Cu2S7V2 (space group P-1), (1-10) surface plane by ML-r2SCAN meta-GGA -> estimated gap at face 0.29 eV
Cs2Se3Sn (space group P-1), (001) surface plane by ML-r2SCAN+rVV10 -> estimated gap at face 2.20 eV
Ba3CeBS9 (space group P-1), (11-2) surface by ML-r2SCAN+rVV10 -> estimated gap at face 0.73 eV
Cu9O2(AsO4)4(OCs)2 (space group P-1), (01-1) surface by ML-r2SCAN meta-GGA -> estimated gap at face 0.62 eV
Li3IrO3 (space group P42/mnm), (211) surface by ML-r2SCAN meta-GGA -> estimated gap at face 0.39 eV
LaMnO6Po (space group C2/c), (110) surface plane by ML-r2SCAN+U -> estimated gap at face 0.75 eV
W3Te2S12 (space group P1), (1-10) surface by ML-r2SCAN+rVV10 -> estimated gap at face 1.16 eV
Sr3SbAs (space group Pnma), (010) surface by ML-r2SCAN+rVV10 -> estimated gap at face 0.89 eV
lanthanum scandium oxide (space group P63cm), (11-20) surface plane by ML-r2SCAN meta-GGA -> estimated gap at face 3.43 eV
Mn3O8Sr2 (space group P-1), (-112) surface plane by ML-r2SCAN+U -> estimated gap at face 1.29 eV
La5Nb2O12 (space group Cc), (010) surface plane by ML-r2SCAN meta-GGA -> estimated gap at face 0.77 eV
Ge3O8Zn2 (space group P4332), (110) surface plane by ML-r2SCAN meta-GGA -> estimated gap at face 2.54 eV
HgMgS2 (space group Pmn21), (011) surface by ML-r2SCAN+rVV10 -> estimated gap at face 1.41 eV
FeSrTe (space group P63/mmc), (10-11) surface plane by ML-r2SCAN+rVV10 -> estimated gap at face 0.38 eV
C4H6TbFO6 (space group C2/m), (110) surface plane by ML-r2SCAN+rVV10 (remark: 4f levels left out) -> estimated gap at face 5.06 eV
magnesium diselenite (space group Pbcn), (211) surface plane by ML-r2SCAN meta-GGA -> estimated gap at face 3.48 eV
CdMgO12Pt2Te2 (space group P6322), (0001) surface plane by ML-r2SCAN meta-GGA -> estimated gap at face 1.86 eV
GeAsS (space group Pnna), (001) surface by ML-r2SCAN+rVV10 -> estimated gap at face 2.08 eV
lithium bisulfide (space group I4/m), (001) surface plane by ML-r2SCAN+rVV10 -> estimated gap at face 4.16 eV
Bi2CoFeO6 (space group P-1), (102) surface plane by ML-r2SCAN+U -> estimated gap at face 1.28 eV
LTA-type zeolite silicon(IV) oxide, (111) surface plane by ML-r2SCAN meta-GGA -> estimated gap at face 2.67 eV
Sr2Ti6N13 (space group C2/m), (100) surface by ML-r2SCAN+U -> estimated gap at face 0.43 eV
HfMg5Ti2O11 (space group P21), (10-2) surface by ML-r2SCAN meta-GGA -> estimated gap at face 3.44 eV
SmZrO3 (space group Pnma), (011) surface by ML-r2SCAN+U (remark: 4f levels left out) -> estimated gap at face 0.59 eV
Fe6Mo2O12W (space group Pbca), (001) surface plane by ML-r2SCAN+U -> estimated gap at face 0.98 eV
SnF4 (space group I41/amd), (112) surface by ML-r2SCAN meta-GGA -> estimated gap at face 3.93 eV
ClHg2O3P (space group P4/nmm), (101) surface plane by ML-r2SCAN+U -> estimated gap at face 2.09 eV
GeO7Si2Sr (space group Cmcm), (010) surface plane by ML-r2SCAN meta-GGA -> estimated gap at face 4.41 eV
LuMg2O6Ru (space group P21/c), (010) surface plane by ML-r2SCAN meta-GGA -> estimated gap at face 0.77 eV
RbScS2 (space group R-3m), (0001) surface by ML-r2SCAN meta-GGA -> estimated gap at face 1.18 eV
MoO6YZr (space group P42nm), (110) surface plane by ML-r2SCAN+U -> estimated gap at face 0.94 eV
RbB2F7 (space group C2), (100) surface by ML-r2SCAN meta-GGA -> estimated gap at face 7.44 eV